Machine-learning estimates, not calculations

Task: estimate the ML-predicted r2SCAN+rVV10 result for copper monotelluride (001) deposited on silver iodide (111)B (remark: this method failed a lab check: work of separation).
Answer: ideal work of separation 0.25 J m-2

Task: estimate the ML-predicted r2SCAN+rVV10 result for cobalt(II) fluoride (101) deposited on cubic gallium nitride (111)B.
Answer: ideal work of separation 1.71 J m-2

Q: What does ML-predicted r2SCAN+rVV10 give for molybdenum (111) deposited on SiGe (110) (remark: this method failed a lab check: work of separation)?
A: The ideal work of separation is 3.93 J m-2.

Task: estimate the ML-predicted r2SCAN+rVV10 result for Ni₂In₃ (10-10) deposited on barium peroxide (110) (remark: this method failed a lab check: work of separation).
Answer: ideal work of separation 0.73 J m-2

Task: estimate the ML-predicted r2SCAN+rVV10 result for Pnma NiSi(011) on P6/mmm LaCu2(10-11).
Answer: ideal work of separation 3.07 J m-2

Task: estimate the ML-predicted r2SCAN+rVV10 result for ThRh₃ (100) deposited on cesium oxide (10-14) (remark: this method failed a lab check: work of separation).
Answer: ideal work of separation 1.39 J m-2

Task: estimate the ML-predicted r2SCAN+rVV10 result for LaZn (100) deposited on zinc aluminum selenide (100) (remark: this method failed a lab check: work of separation).
Answer: ideal work of separation 1.86 J m-2

Q: What does ML-predicted r2SCAN+rVV10 give for sodium (100) deposited on neodymium monoselenide (100)?
A: The ideal work of separation is 0.57 J m-2.